compound; functional; remark; eWF [eV]
largely disordered Cd3Al on amorphous Al2O3; ML-r2SCAN; "a learned potential made the glass; this method failed a lab check"; 3.8
crystalline SnZrC2 on amorphous ZrO2 with 7 O/nm² between them; ML-r2SCAN; "a learned potential made the glass; this method failed a lab check"; 4.0
AlFe/SiO2 interface; ML-r2SCAN; "a learned potential made the glass; this method failed a lab check"; 3.9
crystalline TiZr/HfO2 interface, interfacial oxygen 7 nm⁻²; ML-r2SCAN; "a learned potential made the glass; this method failed a lab check"; 3.6
Si3Pt on amorphous Al2O3 with 2 O/nm² between them; ML-r2SCAN; "a learned potential made the glass; this method failed a lab check"; 4.1
AlRh/Al2O3 interface; ML-r2SCAN; "a learned potential made the glass; this method failed a lab check"; 4.2
crystalline IrMo on amorphous Al2O3; ML-r2SCAN; "a learned potential made the glass; this method failed a lab check"; 4.8
W3Pb on amorphous HfO2 with 4.5 O/nm² between them; ML-r2SCAN; "a learned potential made the glass; this method failed a lab check"; 4.5
Ir3Ti on amorphous HfSiO4; ML-r2SCAN; "a learned potential made the glass; this method failed a lab check"; 4.7
Pt3W on amorphous ZrO2 with 7 O/nm² between them; ML-r2SCAN; "a learned potential made the glass; this method failed a lab check"; 5.6
CrTi/Al2O3 interface; ML-r2SCAN; "a learned potential made the glass; this method failed a lab check"; 3.7
crystalline VWN2/Al2O3 interface; ML-r2SCAN; "a learned potential made the glass; this method failed a lab check"; 3.8